{"formula": "junction between Al0.4375Ga0.5625N and In0.3125Al0.1875Ga0.5N grown on ZnO(0001)", "xc": "ML-HSE06 + SOC", "remark": "this method failed a lab check", "valence band discontinuity ΔEv (positive if higher in Al0.4375Ga0.5625N) [eV]": -0.3}
{"formula": "junction between CdS0.375Se0.5625Te0.0625 and In0.125Al0.875Sb grown on GaSb(110)", "xc": "ML-HSE06 + SOC", "remark": "this method failed a lab check", "valence band discontinuity ΔEv (positive if higher in CdS0.375Se0.5625Te0.0625) [eV]": -1.3}